Estimated by a model fitted to DFT

{"formula": "LaPt2 (111) (Fd-3m) with a SrPd5 (0001) (P6/mmm) overlayer", "xc": "ML-r²SCAN+rVV10", "ideal work of separation [J/m²]": 4.44}
{"formula": "TaN (10-11) (P-62m) with a Cr3C2 (001) (Pnma) overlayer", "xc": "ML-r²SCAN+rVV10", "ideal work of separation [J/m²]": 4.11}